Q: What does ML-DFT (r2SCAN) give for orthorhombic Cr2 Cu1 Pd6 (311) [Fmmm]?
A: The E_surf is 1.68 J m-2.

Task: estimate the ML-r²SCAN+rVV10 result for monoclinic La1 Te3 Zr1 (11-1) [C2/m].
Answer: E_surf 0.50 J m-2

Task: estimate the ML-DFT (r2SCAN) result for the (010) surface of Ba3MoO6 [P21/c].
Answer: E_surf 0.66 J m-2

Q: What does ML-r²SCAN+rVV10 give for hexagonal Ba1 Se3 Zr1 (11-20) [P6_3/mmc]?
A: The E_surf is 0.45 J m-2.